Crystal & Symmetry & Case & Functional & Remark & Result \\
\hline
Cu(001) on C40-structured NbSi$_2$(0001) & - & - & ML-r2SCAN+rVV10 & this method failed a lab check & work of separation 3.53 J/m² \\
TiAl(101) on orthorhombic perovskite-structured LaInO$_3$(001) & - & - & ML-r2SCAN+rVV10 with HSE06 band edges & - & electron barrier 0.70 eV \\
Na2PbHgF8 & P2/m & (100) surface & ML-r²SCAN & - & ionization energy 8.60 eV \\
LaScO3/NaSbO3 on YScO3(001) & - & - & an ML model of a dielectric-dependent hybrid + spin-orbit coupling & this method failed a lab check & hole barrier from the first layer into the second 0.69 eV \\
Zn$_3$Te$_2$S & P2$_1$ & - & ML-r²SCAN & - & shear modulus 28.0 GPa \\
Ni(111) on α-MoB-structured WB(110) & - & - & ML-r2SCAN+rVV10 & this method failed a lab check & work of separation 4.30 J/m² \\
CoGa$_4$NbSc$_3$Hf & Amm2 & (100) surface plane & an ML model of the study of adsorption in HSE06+D4 (starting from r2SCAN's structures) & - & adsorption energy of F by HSE06+D4 -2.77 eV \\
SrP$_2$ & P2$_1$/c & $\mathrm{Ca_{P}}$ center & ML-HSE & further charges may be stable & transition level above valence band (0/-1) 0.93 eV \\
P$\bar{6}$m2 TaN(10$\bar{1}$1)/P4/nmm ThOS(001) contact & - & - & ML-r2SCAN+rVV10 with HSE06 band edges & this method failed a lab check & electron barrier -0.31 eV \\
BaSn(PO4)2 & C2/c & N on O's site & ML-r2SCAN with HSE06 band edges & further charges may be stable & transition level above valence band (0/-1) 2.73 eV \\
TaPt2 on Si(110) & - & - & ML-r²SCAN & - & interface energy 0.14 J/m² \\
RhMnTiGe & F$\bar{4}$3m & - & ML-r²SCAN & - & electronic permittivity by r2SCAN 27.3 \\